A fitted model's guesses for known or invented materials:

ML-HSE06 gives F on S's site in Ba2TiS4 [Pnma] (remark: further charges may be stable) a (1+/0) thermodynamic transition level above the valence band edge of 2.38 eV.
ML-HSE06 predicts that hydrogen at an interstitial site in ordered AgInSe0.5S1.5 [C2] (remark: further charges may be stable) has a (1+/0) thermodynamic transition level above the valence band edge of 1.37 eV.